Within ML-r2SCAN+rVV10, CaIF (space group #129) (at 300 K) is found to have a percentage contribution of four-phonon processes to the scattering of heat-carrying phonons of 11.2.

Ga7AlSb8 (space group P-3) (at 300 K) was studied in ML-r2SCAN, where its percentage contribution of four-phonon processes to the scattering of heat-carrying phonons equals 17.1.

TlBrF (space group #6) (at 300 K) was studied in ML-r2SCAN, where its percentage contribution of four-phonon processes to the scattering of heat-carrying phonons equals 26.4.

Ba7Ra4SrTe12 (space group P-3m1) (at 300 K) was studied in ML-r2SCAN+rVV10, where its percentage contribution of four-phonon processes to the scattering of heat-carrying phonons equals 12.1.